Neural-network predictions for materials that may not exist

Within ML-r²SCAN+rVV10 with HSE06 band edges, monolayer Bi2Se3 on Ru(11-20) (remark: this method failed a lab check) is found to have an electron barrier of -0.45 eV.